Estimates, from a fitted model

Columns: ML-estimated incompressibility [GPa]; ML-estimated Debye temperature [kelvin]; ML-estimated polycrystalline shear modulus [gigapascals]; ML-estimated energy of formation [eV/at.]; ML-estimated total thermal conductivity [W/(m K)]
tetragonal Sm5Tl2Rh [I4/mcm] 56 166 22 -0.54 1.97
Fe1.8Mg0.2TiO4 150 500 51 -2.32 3.10
LaGa 54 248 31 -0.66 6.2
NdPRh 130 275 43 -1.30 7.6
SrFe5 80 321 44 0.10 13.3
Zn8Ni5 120 375 54 -0.25 85
Rb14Co4O13 31 192 11 -1.46 1.14
GdSeI 26 156 14 -1.90 1.37